Properties predicted by machine learning for known or invented materials (not calculations).

R-3m MoB2(01-12) on P21/c HfO2(11-1) by ML-r²SCAN+rVV10 with HSE06 band edges (remark: this method failed a lab check) → n-type SBH 1.88 eV